Task: estimate the ML-r2SCAN meta-GGA result for orthorhombic La6Mg5Sn [Cmmm].
Answer: total DOS at the Fermi energy 0.99 per eV per atom

Task: estimate the ML-r2SCAN meta-GGA result for monoclinic Zn2Ga6Mg [C2/m].
Answer: total DOS at the Fermi energy 0.313 per eV per atom

Task: estimate the ML-r2SCAN meta-GGA result for Sc4ZrPd [P4/mmm].
Answer: total DOS at the Fermi energy 1.04 per eV per atom

Task: estimate the ML-r2SCAN meta-GGA result for hexagonal SmPdSn [P-62m].
Answer: total DOS at the Fermi energy 0.333 per eV per atom

Task: estimate the ML-r2SCAN meta-GGA result for Sc4Rh3Ir [I4/mmm].
Answer: total DOS at the Fermi energy 0.276 per eV per atom

Task: estimate the ML-optB86b-vdW result for monoclinic BaScSb2 [P2_1/c].
Answer: total DOS at the Fermi energy 0.315 per eV per atom

Task: estimate the ML-r2SCAN meta-GGA result for Be2Cu9Ni3Sn3 [P63/mmc].
Answer: total DOS at the Fermi energy 0.330 per eV per atom

Q: What does ML-DFT (PBEsol) give for YTe [I4/mmm]?
A: The total DOS at the Fermi energy is 0.555 per eV per atom.